Compound & Theory & Remark & Energy of formation [eV per atom] \\
\hline
a-Si0.5Al0.5O1.25N0.33 & ML-r²SCAN & a learned potential made the glass & -2.55 \\